Machine-learning estimates, not calculations

* BAs (F-43m), Nb migration by the vacancy mechanism, zinc-blende, on B's site, paired with a vacancy of B, charge 0: ML-r2SCAN migration barrier 3.82 eV
* metallic silver (#225), V_Ag-mediated S_Ag diffusion, fcc: estimated r2SCAN migration barrier 0.47 eV